Estimates only: a machine-learned model predicted what each named method would give, and no value below is a calculation or measurement. Some random noise has been added.

The ML-estimated r2SCAN+rVV10 relaxed interfacial work of separation for the Au(111)/LaGaO3(010) (orthorhombic perovskite structure) interface with 1/3 ML of H (remark: this method failed a lab check: a work of adhesion's change between two substrates) is 0.3 J/m2.
In ML-estimated r2SCAN, the relaxed work of separation associated with the Mg(0001)/TiB(210) (FeB structure) junction incorporating 3.8e14 O atoms per square centimetre (remark: not checked against measurements) is 1.5 J/m2.
Entry for Pt substituting for B directly beside a vacancy left by a missing N atom in cubic BN: ML-estimated HSE06 pair binding strength (energy by which the neutral pair lies below its separate neutral constituents) = 7.1 eV.
The ML-estimated r2SCAN relaxed separation work (lower of the values for leaving the impurity on the film or on the substrate) for the interface between TiN(001) and N-ended TaN(10-12) (tungsten carbide structure) containing 11.7 atoms of N per square nanometre (remark: not checked against measurements) is about 0.8 J/m2.
We consider the 1NN complex of a substitutional Bi atom with an extra Pt atom between lattice sites in Ge (Fd-3m) (remark: all defects neutral), for which the ML-estimated HSE06 pair binding energy is 0.6 eV.
For Cr on the Si sublattice in the first coordination shell of Br on the Ge sublattice in SiGe, ordered as zinc blende (the real alloy is random), the binding energy (neutral pair relative to its separate neutral parts, positive if bound) at the ML-estimated HSE06 level of theory is 2.2 eV.
With exchange and correlation described by ML-estimated HSE06, the total complex binding energy (summed formation energies of the neutral constituents minus that of the neutral cluster) for a vacant site bordered by two Sb in substitutional positions in silicon is 3.3 eV.
Result for the vacancy-dopant cluster SiSbV in germanium, ML-estimated HSE06 level, overall cluster binding energy (all species neutral, positive when more stable than the fully separated parts): about 1.6 eV.
What does ML-estimated r2SCAN give for the solute segregation energy (energy with the dopant at its preferred interface site less that with it in the semiconductor) of interstitial Sc in the interfacial region of YSi/SiGe(110) (remark: an idealized interface)? -1.4 eV.
For a system consisting of Zr at an interstitial site sitting between the HfGe film and the Ge(110) surface (remark: an idealized interface), the ML-estimated r2SCAN interfacial segregation energy is -2.68 eV.
For one N atom in place of a host Si atom at the boundary between Si(001) and a film of RhSi (FeSi type) (remark: an idealized interface), the interface segregation energy (referenced to the dopant inside the semiconductor, negative if the best interface site attracts it) at the ML-estimated r2SCAN level of theory is -1.8 eV.
Our ML-estimated r2SCAN estimate of the relaxed interfacial work of separation for Ga(010) on polar orthorhombic hafnia-type ZrO2(110) with 4.5 atoms/nm² of Mg between them (remark: not checked against measurements) is 1.5 J/m2.
What does ML-estimated r2SCAN give for the best-site segregation energy of a single Sc interstitial at the interface of amorphous La2O3 on Si(001) (remark: an idealized interface; a learned potential made the glass)? -1.1 eV.
The ML-estimated r2SCAN number for the dopant segregation energy (positive if the dopant prefers the semiconductor interior to every interface site) of one Co atom in an interstitial position at the interface between LaNi3 (relaxed from COD 1539220) and Si(111) (remark: an idealized interface) is about -2.16 eV.
